Surrogate-model predictions for materials that may not exist

Calculations on a neutral Se vacancy defect (Vac_Se) in orthorhombic YNb2Se3 (Immm) (Se-rich regime) with ML-r2SCAN yield a formation energy E_f of 3.70 eV.
Calculations on tetragonal Ti4Ru5Al (P4/mmm) with ML-r2SCAN yield a compression modulus of 229 GPa.
Calculations on amorphous As28Te4S68 with ML-r2SCAN+D3 (remark: a learned potential made the glass) yield an E_form of 0.00 eV/atom.
Calculations on rhombohedral GaNb3(PO4)6 (R3) with ML-r2SCAN yield a low-frequency dielectric constant of 10.3.